| Crystal | Symmetry | System | Method | Result |
|---|---|---|---|---|
| Zn₄Fe₂Sr₃ | P3̄m1, no. 164 | (011̄3) facet | ML-r²SCAN | surface formation energy 0.7 J m-2 |
| AlBiSe₃ | Cmc2₁, no. 36 | - | ML-r²SCAN | optical dielectric constant calculated with r2SCAN 8.0 |